crystal	theory	remark	work of separation [J m-2]
bilayer WSTe	ML-r2SCAN+rVV10	this method failed a lab check	0.347
Tl(0001) on Mo5Si3(101) (W5Si3 structure)	ML-r2SCAN+rVV10	this method failed a lab check	1.74